{"compound": "Sr3BaTe4", "space_group": "Pm-3m, no. 221", "method": "ML-HSE", "electronic dipole polarizability [Å³ per formula unit]": 45.0}
{"compound": "ScBiBa2Te5", "space_group": "Cmc21, no. 36", "method": "ML-r²SCAN+rVV10 and r²SCAN", "stiffness coefficient c33 [GPa]": 49}